Machine-learning estimates (not calculations)

Compound	Space group	Functional	Estimated bandgap [eV]
AuPt6Nb	P4/mmm, No. 123	ML-r2SCAN	0.00